Approximate values from a learned model for possibly hypothetical materials (not first-principles results):

In0.8125Al0.1875P/Hg0.0625Zn0.8125Cd0.125Te interface, pseudomorphic on InP(001) | ML-HSE06 + SOC (remark: this method failed a lab check) | electron barrier from the first layer into the second layer: 0.67 eV
Al0.75Ga0.25N/zinc oxide interface, pseudomorphic on Cd0.1875Zn0.8125O(0001) | ML-HSE06 + SOC (remark: this method failed a lab check) | electron barrier from the first layer into the second layer: -1.15 eV
In0.25Ga0.75As0.3125Sb0.6875/In0.875Al0.125As interface, pseudomorphic on InAs(001) | ML-HSE06 + SOC (remark: this method failed a lab check) | electron barrier from the first layer into the second layer: -0.35 eV
AlAs0.1875Sb0.8125/In0.0625Al0.9375As0.5625Sb0.4375 interface, pseudomorphic on GaSb(001) | ML-HSE06 + SOC (remark: this method failed a lab check) | electron barrier from the first layer into the second layer: -0.24 eV
In0.25Al0.75Sb/In0.375Ga0.625As0.375P0.625 interface, pseudomorphic on GaAs(001) | ML-HSE06 + SOC (remark: this method failed a lab check) | electron barrier from the first layer into the second layer: 0.08 eV
In0.125Al0.0625Ga0.8125As/GaAs0.1875Sb0.8125 interface, pseudomorphic on AlAs0.1875P0.8125(001) | ML-HSE06 + SOC (remark: this method failed a lab check) | electron barrier from the first layer into the second layer: 0.00 eV
In0.375Ga0.625P/In0.125Ga0.875P interface, pseudomorphic on AlAs(001) | ML-HSE06 + SOC (remark: this method failed a lab check) | electron barrier from the first layer into the second layer: -0.08 eV
In0.125Ga0.875As0.6875P0.3125/In0.0625Al0.9375P interface, pseudomorphic on GaAs(001) | ML-HSE06 + SOC (remark: this method failed a lab check) | electron barrier from the first layer into the second layer: -0.28 eV